Provenance: each value below was estimated by a machine-learned model emulating the named method, and none was calculated or measured. Some random noise has been added.

Property: binding energy Eb for neutral defects (positive = bound); system: a Zr–Ba defect pair (Zr(i)–Ba(Si)) in diamond cubic Si (Fd-3m); ML-HSE value: 2.7 eV.
Evaluating the binding energy (positive if they attract) (between neutral defects) for the N-N pair (N_Ge–N_Ge) in zinc-blende Si0.5Ge0.5 (ordered alloy structure) with ML-HSE gives 1.44 eV.
Within ML-HSE, the trapping energy (energy released when the neutral cluster binds one more neutral interstitial) for the Pd_i defect bound to a vacancy whose nearest neighbours include two Te in germanium comes to 2.1 eV.
The ML-HSE prediction for the binding energy (neutral defects, energy cost of separating the pair) of Zn at the Ge position next to Y at the Ge position in zinc-blende Si0.5Ge0.5 (ordered arrangement of the alloy atoms) is 1.1 eV.
For the pairing energy (neutral pair from neutral constituents, positive if bound) for a vacancy of Ge next to Al on Ge's site in zinc-blende SiGe (F-43m, an ordered alloy), the ML-HSE value is 1.28 eV.
